Surrogate-model predictions

Sc2O3 in Ia-3, Co migration by the interstitial mechanism, bixbyite, charge 0 by surrogate HSE06 => migration barrier 0.99 eV